{"compound": "TiBeB", "space_group": "P6_3/mmc", "method": "ML-r2SCAN", "electron-phonon resistivity at 300 K [micro-ohm cm]": 13.5}
{"compound": "Ca2Ti2CoRuO9", "space_group": "Fm-3m", "method": "ML-PBEsol", "electron-phonon resistivity at 300 K [micro-ohm cm]": 82}